## VZr2Te6 (No. 12)
ML-r2SCAN+rVV10 results
predicted energy gap: 0.0 eV